Machine-learning estimates, not calculations

Crystal	Symmetry	Case	Theory	Result
cubic BAs	-	interstitial beryllium next to zinc incorporated on the boron sublattice	estimated HSE	complex binding energy (EF at the CBM, energy released on pairing) 0.1 eV
ZrSiO4	I41/amd	Cl on O's site next to Sn on Si's site	estimated HSE	complex binding energy (Cl_{O}^•• + Sn_{Si}^• ⇌ (Cl_{O}–Sn_{Si})^•••, energy released on pairing) 0.53 eV